{"formula": "diindium trioxide", "sg": "Pbcn", "case": "interstitial Ni atom, growth conditions most conducive to defect formation", "xc": "ML-r2SCAN with HSE06 band edges", "remark": "further charges may be stable", "formation energy with Fermi level in mid gap [eV]": -0.2}
{"formula": "strontium zirconium trioxide", "sg": "P63mc", "case": "Sr vacancy, growth conditions most conducive to defect formation", "xc": "ML-r2SCAN with HSE06 band edges", "remark": "further charges may be stable", "formation energy with Fermi level in mid gap [eV]": 0.8}